Estimated by a model fitted to DFT

Compound	Space group	Case	Method	Migration barrier [eV]
BeO	P63mc	Pt migration by the interstitial mechanism, wurtzite, charge +2	ML-predicted HSE	1.71
rhombohedral lithium tantalate	-	interstitial As (Asᵢ) diffusion, 3+ charge state	surrogate r²SCAN	1.82
corundum aluminum oxide	-	interstitial N (Nᵢ) diffusion, 1- charge state	ML-estimated HSE	2.09
HfO2	Pca21	Y migration by the vacancy mechanism, polar orthorhombic, on Hf's site, paired with a vacancy of Hf, charge -5	surrogate r²SCAN	2.86
Ge	Fd-3m	Mn migration by the vacancy mechanism, diamond-cubic, on Ge's site, paired with a vacancy of Ge, charge 0	ML-predicted HSE	0.99
zinc-blende ZnTe	-	interstitial Cr (Crᵢ) diffusion, neutral charge state	surrogate r²SCAN	0.64
fluorite-type calcium fluoride	-	interstitial In (Inᵢ) diffusion, 1+ charge state	ML-r²SCAN	1.19
fluorite-type nickel disilicide	-	W–vacancy pair moving on the Ni sublattice	surrogate r²SCAN	3.3
zinc-blende cadmium telluride	-	interstitial S (Sᵢ) diffusion, 1+ charge state	ML-estimated HSE	0.63
wurtzite aluminum nitride	-	interstitial Fe (Feᵢ) diffusion, 3+ charge state	ML-HSE	2.13
β-silicon nitride	-	interstitial C (Cᵢ) diffusion, neutral charge state	ML-predicted HSE	1.17
zinc-blende ZnS	-	interstitial Ge (Geᵢ) diffusion, 2+ charge state	surrogate r²SCAN	0.93
zircon-type ZrSiO₄	-	interstitial Ti (Tiᵢ) diffusion, neutral charge state	ML-estimated r²SCAN	0.61
bcc molybdenum	-	In–vacancy pair moving on the Mo sublattice	ML-estimated r²SCAN	1.72
fcc gold	-	interstitial He (Heᵢ) diffusion	ML-estimated r²SCAN	0.16
Cu	Fm-3m	N migration by the vacancy mechanism, fcc, on Cu's site, paired with a vacancy of Cu	ML-r²SCAN	1.06
cuprite copper(I) oxide	-	interstitial Lu (Luᵢ) diffusion, 3+ charge state	surrogate r²SCAN	0.74
orthorhombic yttrium trifluoride	-	N–vacancy pair moving on the F sublattice, 1- charge state	estimated r²SCAN	0.89
bixbyite yttria	-	interstitial Te (Teᵢ) diffusion, 2- charge state	ML-estimated HSE	1.57
WS2	P63/mmc	Nb migration by the interstitial mechanism, bulk 2H, charge +2	ML-predicted r²SCAN	1.58
MoS2	P63/mmc	Ta migration by the interstitial mechanism, bulk 2H, charge +1	surrogate HSE	1.49
rutile titania	-	interstitial Ru (Ruᵢ) diffusion, neutral charge state	estimated r²SCAN	1.37
tetragonal zirconium dioxide	-	interstitial As (Asᵢ) diffusion, 1- charge state	ML-estimated r²SCAN	0.92
zinc-blende aluminum arsenide	-	Si–vacancy pair moving on the Al sublattice, 2- charge state	ML-predicted r²SCAN	2.32
wurtzite gallium(III) nitride	-	Te–vacancy pair moving on the N sublattice, 4+ charge state	ML-predicted HSE	3.37
GaP	F-43m	Mn migration by the interstitial mechanism, zinc-blende, charge 0	ML-estimated r²SCAN	0.58
rock-salt titanium monocarbide	-	vanadium–vacancy pair moving on the C sublattice	surrogate r²SCAN	4.72
zinc-blende ZnSe	-	Y–vacancy pair moving on the Zn sublattice, 1- charge state	ML-estimated r²SCAN	1.66
garnet Y₃Al₅O₁₂	-	interstitial Zr (Zrᵢ) diffusion, 2+ charge state	estimated r²SCAN	1.34
SiGe	F-43m	I migration by the interstitial mechanism, ordered zinc-blende, charge +1	ML-predicted r²SCAN	1.77
rhombohedral LAO	-	interstitial Ge (Geᵢ) diffusion, 4+ charge state	ML-estimated r²SCAN	1.91
tetragonal stannous oxide	-	interstitial Ta (Taᵢ) diffusion, 2+ charge state	estimated r²SCAN	1.18